Output of a DFT surrogate (not first-principles results).

a film of Fe(110) on Si$_2$N$_2$O(010) (sinoite type) was studied in ML-r2SCAN+rVV10 with HSE06 band edges, where its Schottky barrier height for electrons equals 3.9 eV.

Within ML-DD-RSH-CAM, an oxygen vacancy in B$_2$O$_6$SnTi (#148) (remark: further charges may be stable) is found to have a trap level E$_t$ − E$_v$ (-1/0) of 3.1 eV.

A (201) slab of CuNi$_2$Sr (#123) was studied in ML-r²SCAN, where its surface energy equals 0.9 J m-2.

Within ML-r²SCAN, the Cu_Cr + Cr_Cu antisite pair in CrCuGa$_2$Rh$_4$ (#123) (charge: 0) is found to have a total energy change on exchanging the positions of two nearby atoms of 0.0 eV.

Within ML-r2SCAN+rVV10, bilayer LuBiTe3 (remark: this method failed a lab check) is found to have a work of adhesion of 0.28 J m-2.

Interstitial H in MgHg2CdSe4 (I-42m) was studied in an ML model of the study of a defect (r2SCAN+rVV10, against HSE06's band edges) (remark: further charges may be stable), where its defect formation energy at mid-gap under the most favorable growth conditions equals 0.9 eV.

Within ML-r²SCAN, the (01-111) surface of MoOs2Ir2 (R-3m) is found to have a surface energy of 2.9 J m-2.

Within ML-r2SCAN+rVV10 with HSE06 band edges, hydrogen in an interstitial position in As$_2$ClInS$_4$ (#12) (at the chemical potential limit most favorable to the defect) (remark: further charges may be stable) is found to have a defect formation energy at mid-gap of 0.8 eV.